Estimates, from a fitted model

The ML-estimated static dielectric constant of BaSm2PdS5 takes the value 21.
Sr2CaSi2O7? ML-estimated static dielectric constant ε(0) is 10.7.
Worth remembering: Al0.9In0.1N has an ML-estimated static dielectric constant of 9.9.